Q: What does ML-r²SCAN with HSE06 band edges give for antisite germanium on the selenium sublattice in HfGeSe3 (C2221) (in the growth environment that most promotes this defect) (remark: further charges may be stable)?
A: The formation energy for E_F in the middle of the band gap is 2.11 eV.

Q: What does ML-r²SCAN with HSE06 band edges give for N on O's site in Y2W3O12 (Pbcn) (in the growth that favours it most) (remark: further charges may be stable)?
A: The formation energy for E_F in the middle of the band gap is 3.08 eV.

Task: estimate the ML-DFT-HSE06 result for amorphous Ga84La13Mg3 oxynitride with 27% N (remark: a learned potential made the glass).
Answer: estimated E_gap (incl. tail states) 3.42 eV

Task: estimate the ML-DFT-r2SCAN result for amorphous In-Zn-Ga-Ge-O (cation ratio In:Zn:Ga:Ge = 63:20:12:5) (remark: a learned potential made the glass).
Answer: static dielectric constant ε_0 14.9

Q: What does ML-HSE06+SOC give for the ZnTe/In0.375Ga0.625Sb heterojunction on GaSb(110) (remark: this method failed a lab check)?
A: The conduction band lineup (In0.375Ga0.625Sb measured from ZnTe) is -0.67 eV.

Q: What does ML-r²SCAN+U and HSE06 give for NiGa2GeO6 (C2/c)?
A: The ε(0) is 9.5.

Task: estimate the ML-DFT-r2SCAN result for Ba6SrPt (P-6).
Answer: electrical resistivity at 300 K 78 uOhm cm

Q: What does ML-r²SCAN+rVV10 give for Fm-3m SrO(100) on Ibam SiS2(010) (remark: this method failed a lab check)?
A: The work of separation (WoS) is 0.26 J/m^2.

Task: estimate the ML-DFT-r2SCAN result for the (101) surface of ZrSeS (Imma).
Answer: surface energy 0.45 J/m^2

Q: What does ML-DFT-r2SCAN give for Cu8In7SbSe8S8 (C2/c)?
A: The B_0 is 62 GPa.

Q: What does ML-DD-RSH-CAM give for vanadium replacing magnesium in Cu2MgGeSe3S (Cm) (remark: further charges may be stable)?
A: The (+1/0) defect level above the top of the valence band is 0.69 eV.

Q: What does ML-r²SCAN+rVV10 give for amorphous Al-Hf-Si-O (cation ratio Al:Hf:Si = 37:34:29) (remark: a learned potential made the glass)?
A: The volumetric mass density is 5.19 g/cm^3.

Q: What does ML-DFT-r2SCAN give for amorphous Ti-Si-Sc-O (cation ratio Ti:Si:Sc = 54:34:12) (remark: a learned potential made the glass)?
A: The energy of formation is -3.00 eV/atom.

Task: estimate the ML-r²SCAN+rVV10 result for the rhodium thallium tin sulfide Rh3TlSnS2 (R-3m).
Answer: formation enthalpy -0.52 eV/atom

Q: What does ML-r²SCAN+U+rVV10 give for the cesium nickel chromium fluoride CsNiCrF6 (Imma)?
A: The hole effective mass m_p* is 9.6 m₀.

Task: estimate the ML-DFT-r2SCAN result for Mg3Cr2Ga7 (C2/c).
Answer: plasma energy ħω_p 2.86 eV

Task: estimate the ML-r²SCAN+rVV10 with HSE06 band edges result for Al (100) (Fm-3m)/Sr2PdO3 (001) (Immm) (remark: this method failed a lab check).
Answer: n-type barrier height 0.51 eV

Q: What does ML-DFT-PBEsol give for La3P5Si (P-62m)?
A: The B_0 is 79 GPa.

Task: estimate the ML-r²SCAN+U result for ScMn2Co2Pd2RhO12 (P-1).
Answer: shear modulus of elasticity 78 GPa

Q: What does ML-DFT-r2SCAN give for the Nb-Co-Pd-Zn compound NbCoPdZn (F-43m)?
A: The B_0 is 182 GPa.

Q: What does ML-r²SCAN+rVV10 give for NpCr7HS7Br9 (P212121)?
A: The shear modulus of elasticity is 19.4 GPa.

Task: estimate the ML-DFT-r2SCAN result for amorphous Sn-Al-Si-O (cation ratio Sn:Al:Si = 69:20:11) (remark: a learned potential made the glass).
Answer: static dielectric constant ε_0 12.5

Q: What does ML-r²SCAN+rVV10 give for LiPuI4Cl2 (P-1)?
A: The conduction-band effective mass is 7.8 m₀.

Q: What does ML-DFT-HSE06 give for the ordered Mg0.8Zn0.2Se(100) surface (I-4m2) (from the bulk band edges)?
A: The ionization potential is 6.67 eV.